Predictions of a model fitted to DFT.

| formula | symmetry | case | theory | change in total magnetic moment [μ_B] |
|---|---|---|---|---|
| cubic Rh2TiGa | Fm-3m | point defect V(Rh)⁰, Rh-rich regime | ML-DFT-r2SCAN | -0.1 |
| orthorhombic Zr2IrAu2In | Amm2 | point defect V(Zr)⁰, Zr-rich regime | ML-DFT-r2SCAN | 0.0 |
| orthorhombic Ba2Pd5Ga4 | Fmmm | point defect V(Ba)⁰, Ba-rich regime | ML-DFT-r2SCAN | 0.0 |
| Pt2AgIn | P4/mmm | neutral In vacancy, In-rich | ML-DFT-r2SCAN | 0.0 |
| Pu2Cu2Cl9F3 | Cc | neutral Cu vacancy, Cu-rich | ML-DFT-r2SCAN | 0.8 |
| tetragonal MoO(VO4) | P4/n | point defect Vac(V)⁰, V-rich regime | ML-r2SCAN+U+rVV10 | -2.8 |
| cubic Pt2TiGa | Fm-3m | point defect V(Ti)⁰, Ti-rich regime | ML-DFT-r2SCAN | 0.0 |
| rhombohedral NiCo4VSe8 | R3m | point defect Vac(Se)⁰, Se-rich regime | ML-DFT-r2SCAN | 0.0 |